Estimates, from a fitted model

For each compound: ML-estimated thermal conductivity [W/(m K)]; ML-estimated bulk modulus [GPa]; ML-estimated formation energy [eV/atom]; ML-estimated mean atomic volume [Å³]
CoCd2KBr7 0.66 15.7 -1.13 30
ZrP2S6 2.84 17.6 -0.81 24
Si2Fe2O7 7.5 125 -2.46 11.0
Ca2Ni12P7 7.9 162 -0.73 12.7
Ho3NbS7 0.83 76 -1.92 20
MgGe0.85Si0.15N2Yb0.02O0.03 12.9 161 -0.88 11.7
BaBeBi2 8.9 35.9 -0.52 31
Ag2LuDyF8 1.14 83 -3.24 13.9
K2Te5 0.86 15.7 -0.54 37
Bi1.96In0.04Te1.857S1.142 0.68 38.8 -0.23 31
SrFPbFeS3 1.18 47.7 -1.57 22
CoYbSb 3.90 92 -0.69 20
Cu3P4Rb2Ba2O16 2.13 48.6 -2.42 14.4
InCl3 [P6122] 1.66 13.6 -1.40 27
BaAlCrS4 1.09 43.3 -1.56 23
BaSr7H8Br4O22 0.99 46.6 -1.67 13.7
Pb0.84Sn0.16S 0.76 47.3 -0.49 26
DyH6C3O9 1.88 30.7 -1.53 10.3
Gd6TlSbS11 0.76 68 -1.88 23
TiTlCo 5.7 118 -0.12 16.6
K2ZrTeO6 6.4 149 -2.36 13.1
Y0.99Nd0.01VO4 9.4 132 -3.20 13.3
Al2Li3Ba6Sb7 1.26 34.9 -0.98 33
Na2YLuF8 3.42 76 -4.00 12.7